NaC6O2I4 (P21/c); ML-r²SCAN+rVV10; CBM effective mass 2.8 mₑ
Sr3TaAs3O (Pnma); ML-r²SCAN+rVV10; CBM effective mass 0.84 mₑ
Na2AlTl2Ga3Br16 (R-3); ML-r²SCAN+rVV10; CBM effective mass 1.18 mₑ
Sc(OH)I2·5H2O (P-1); ML-r²SCAN+rVV10; CBM effective mass 7.9 mₑ
LiBe4P3 (Cm); ML-r²SCAN+rVV10; CBM effective mass 0.36 mₑ
Rb6NiSi2O8 (P-1); ML-r²SCAN+U; CBM effective mass 9.0 mₑ
Ba4Al7GaSb2O21 (C2); ML-r²SCAN; CBM effective mass 0.47 mₑ
AgScSeS (P-6); ML-r²SCAN; CBM effective mass 0.99 mₑ